Surrogate-model predictions

{"formula": "Ni (001) on a MoO3 (100) substrate", "xc": "surrogate r²SCAN+rVV10", "remark": "this method failed a lab check: a work of adhesion's change between two substrates", "interfacial cleavage energy [J/m2]": 1.6}
{"formula": "I4/mcm Fe2B(001) on P6/mmm ThNi2(0001)", "xc": "surrogate r²SCAN+rVV10", "work of separation (WoS) [J/m2]": 5.4}